monoclinic In2FrP5O16 (space group No. 7) by ML-r²SCAN+U => hole mass 15 m_0
Sb(0001) on top of WO3(010) by ML-r²SCAN+rVV10 (remark: this method failed a lab check) => reversible work per unit area to separate the interface into two free surfaces 0.4 J m⁻²
amorphous Fe-W-B (36 at.% W and 23 at.% B, balance Fe) by ML-r2SCAN meta-GGA (remark: a learned potential made the glass) => formation energy E_f 0.1 eV per atom
tetragonal Fe2CoCr (space group No. 123) by ML-r2SCAN meta-GGA => plasma frequency ω_p 4.7 eV
orthorhombic PrBS3 (space group No. 33), at 300 K by ML-r2SCAN meta-GGA => isotopically pure lattice thermal conductivity 1.6 W/m-K
monoclinic SnAg2CaO4 (space group No. 15) by ML-r2SCAN meta-GGA => E_form -1.6 eV per atom
Co8Bi4RhSe11 (space group P4/mmm) by ML-HSE06 hybrid DFT => predicted electronic band gap 0.0 eV
P42/mnm MnF2(100) on Fm-3m NaH(100) by ML-r²SCAN+rVV10 with HSE06 band edges => valence band offset (film relative to the substrate) -0.8 eV
inverse spinel Al2NiO4 (space group No. 74) by ML-r2SCAN meta-GGA => bulk modulus 222 GPa
cubic Sn2Pr2O7 (space group No. 227) by ML-HSE06 hybrid DFT => ion-clamped dielectric constant 4.0
triclinic Pu2SrF8 (space group No. 2) by ML-r2SCAN meta-GGA => E_form -3.9 eV per atom
monoclinic As2Te3 (space group No. 12), (20-1) face, from the bulk band edges by ML-HSE06 hybrid DFT => VBM depth below vacuum 5.0 eV
amorphous zirconium strontium titanium oxide (Sr/(Zr+Sr+Ti) = 0.37, Ti/(Zr+Sr+Ti) = 0.2) by ML-r2SCAN meta-GGA (remark: a learned potential made the glass) => static dielectric constant ε_0 18
tetragonal In2MgSe4 (space group No. 111), (001) face by ML-r²SCAN+rVV10 => surface energy 0.6 J m⁻²
triclinic AuSn3Ni16Zn4 (space group No. 2), (100) face by ML-r2SCAN meta-GGA => surface energy 1.5 J m⁻²
triclinic CsHP2O6 (space group No. 2) by ML-GW (G0W0@r²SCAN) => predicted electronic band gap 9.4 eV
amorphous In54Zn24Al18Ga4 oxide by ML-r²SCAN+rVV10 (remark: a learned potential made the glass) => formation energy E_f -2.0 eV per atom
amorphous Zr92Ti8 oxide by ML-r2SCAN meta-GGA (remark: a learned potential made the glass) => static dielectric constant ε_0 24
Si5Te2Se3S5 (space group P-1) by ML-r2SCAN meta-GGA => hole mass 2.4 m_0
tetragonal AlInP2(100) [zincblende (110)] contacted by rhombohedral perovskite LaCuO3(01-12) by ML-r²SCAN+rVV10 with HSE06 band edges (remark: this method failed a lab check) => electron barrier height 1.4 eV
amorphous Zr-Al (37 at.% Al, balance Zr) by ML-r2SCAN meta-GGA (remark: a learned potential made the glass; the modulus is about 15% above a fully relaxed glass's) => E 101 GPa
cubic Zr2Dy2O7 (space group No. 227) by ML-r²SCAN and HSE06 => ε(0) 39
cubic TaCs3Te4 (space group No. 217) by ML-r²SCAN+rVV10 => hole mass 1.2 m_0
monoclinic Ge2PtS6 (space group No. 15) by ML-r²SCAN+rVV10 => isotopically pure average lattice thermal conductivity at 300 K (r2SCAN, BTE) 6 W/m-K
Al3W/ZrO2 interface by ML-r2SCAN meta-GGA (remark: a learned potential made the glass) => work per unit area to separate the interface without relaxation 2.0 J m⁻²
orthorhombic inverse perovskite Sr3SiO(100) on a rhombohedral BaSnF6(10-10) substrate by ML-r²SCAN+rVV10 (remark: this method failed a lab check) => work per unit area to separate the interface into two free surfaces 2.2 J m⁻²
ZnV2O2F8 (space group C2/m) by ML-r²SCAN and r²SCAN+rVV10 => ion-clamped dielectric constant 2.6
ScIn3 contact to 6H-SiC(000-1) by ML-r2SCAN meta-GGA => specific interface energy γ_i 1.3 J m⁻²
Fm-3m Pt(111) on Pbca ZnAs(001) by ML-r²SCAN+rVV10 with HSE06 band edges (remark: this method failed a lab check) => electron barrier height 0.8 eV
NiGa2 (space group Fm-3m) by ML-r2SCAN meta-GGA => shear modulus of elasticity 41 GPa
AlxGa1−xN (x = 0.1875)/In0.0625Al0.625Ga0.3125N heterostructure grown on GaN(10−10) by ML-HSE06 + spin-orbit coupling (remark: this method failed a lab check) => conduction band offset (second layer relative to the first layer) 0.3 eV
amorphous HfAlZrON (23.1 at.% Hf, 10.2 at.% Al, 4.6 at.% Zr, 44.7 at.% O and 17.4 at.% N) by ML-r2SCAN meta-GGA (remark: a learned potential made the glass) => static dielectric constant ε_0 20